SrCeP$_{2}$ in R$\bar{3}$m, rhombohedral by ML-r²SCAN+rVV10 => m$_{h}$ 1.2 mₑ
Ti$_{5}$FeCo$_{4}$ in P4/mmm, tetragonal, neutral iron monovacancy (V$_{Fe}$), Fe-rich by ML-r2SCAN meta-GGA => E$_{form}$ 1.7 eV